* Ag₃SbSe₄ in I-42m, pair of Ag_Sb and Sb_Ag antisite defects, charge: 0: ML-r2SCAN meta-GGA E_f (close antisite pair) 1.88 eV
* V₂FeMnO₈ in P1, V–Mn exchange defect, charge: 0: ML-r2SCAN meta-GGA E_f (close antisite pair) 0.30 eV